Approximate values from a learned model for real and hypothetical materials (not first-principles results).

crystal & symmetry & case & method & remark & result \\
\hline
Ca$_3$Si$_2$As$_4$(110) surface & No. 15 & - & ML-DFT-r2SCAN & - & surface energy σ 0.70 J/m^2 \\
Ba$_4$Ra$_4$AsP$_3$Cl$_4$ & No. 2 & - & ML-DFT-HSE06 & - & predicted band gap E$_g$ 1.73 eV \\
RbTbCdTe$_3$ & No. 63 & silver-for-cadmium substitution ($\mathrm{Ag_{Cd}}$), defect formation energy minimized over growth conditions & ML-r²SCAN+rVV10 with HSE06 band edges & further charges may be stable & formation energy with the Fermi level at midgap -0.23 eV \\
Ag$_2$AuTaTe$_4$(110) surface & No. 111 & from the bulk band edges & ML-r²SCAN+rVV10 & - & E$_{vac}$ − E$_{VBM}$ 4.34 eV \\
Fe on AlN(0001) & - & - & ML-r²SCAN with HSE06 band edges & this method failed a lab check & n-SBH 2.78 eV \\
interface of Zn$_{0.3125}$Cd$_{0.125}$Mg$_{0.5625}$S$_{0.4375}$Se$_{0.5625}$ with In$_{0.1875}$Al$_{0.6875}$Ga$_{0.125}$As grown on InP(001) & - & - & ML-HSE06+SOC & this method failed a lab check & conduction band offset E$_c$(In$_{0.1875}$Al$_{0.6875}$Ga$_{0.125}$As) − E$_c$(Zn$_{0.3125}$Cd$_{0.125}$Mg$_{0.5625}$S$_{0.4375}$Se$_{0.5625}$) 0.12 eV \\
GaTe monolayer supported on IrTe$_2$ & - & - & ML-r²SCAN+rVV10 & - & W$_{ad}$ (unrelaxed) 0.27 J/m^2 \\
2L-LuSe$_3$ & - & - & ML-r²SCAN+rVV10 & this method failed a lab check & W$_{sep}$ 0.385 J/m^2 \\
SrCuScS3 & Cmcm & - & ML-DFT-r2SCAN & - & m$_h$* 0.87 m_e \\
AlZn4GaP10 & I-4 & (100) surface & ML-DFT-r2SCAN & - & surface energy σ 0.84 J/m^2 \\
amorphous In57Sb25W18 oxide & - & - & ML-DFT-r2SCAN & a learned potential made the glass & ε$_s$ 15.5 \\
Y$_2$AuSe(111) surface & No. 63 & - & ML-DFT-r2SCAN & - & work function φ 3.12 eV \\
In$_2$Sn$_2$C$_5$N$_8$ & No. 12 & - & ML-DFT-r2SCAN & - & shear modulus 15.2 GPa \\
monolayer PtSe2 on Nb2CS2 & - & - & ML-r²SCAN+rVV10 & - & W$_{ad}$ (unrelaxed) 0.31 J/m^2 \\
YIn3O6 & Ibca & (011) surface, from the bulk band edges & ML-DFT-HSE06 & - & E$_{vac}$ − E$_{VBM}$ 6.79 eV \\
Zn$_2$Fe$_7$P$_4$Pd$_3$O$_{22}$ & No. 69 & - & ML-r²SCAN+U & - & predicted band gap E$_g$ 0.77 eV \\
FeCuBS3 & I-42d & Cu vacancy & ML-r²SCAN with HSE06 band edges & further charges may be stable & E(1−/0) - E$_{VBM}$ 0.27 eV \\
Y2Pd2Ag & Immm & - & ML-DFT-r2SCAN & without LO-TO splitting & highest optical phonon frequency at Γ 175 cm^-1 \\
CuAu (101) bonded to rutile-type MgF$_2$ (100) & - & - & ML-r²SCAN+rVV10 & this method failed a lab check & ideal work of separation 0.34 J/m^2 \\
Sn$_2$Se$_3$S & No. 59 & - & ML-DFT-HSE06 & - & high-frequency dielectric constant 7.77 \\
BaCa3Si4 & Pmm2 & (100) surface & an ML model of the study of adsorption in HSE06 (starting from r²SCAN's structures) & - & OH adsorption energy (HSE06) -1.97 eV \\
Hf$_5$Si$_3$/Si (110) & - & - & ML-DFT-r2SCAN & - & interface energy 0.98 J/m^2 \\
AgCdAlTe$_3$ & No. 81 & - & ML-r²SCAN+rVV10 & - & m$_h$* 0.63 m_e \\
RbAuTe & No. 63 & - & ML-r²SCAN+rVV10 & - & m$_h$* 0.67 m_e \\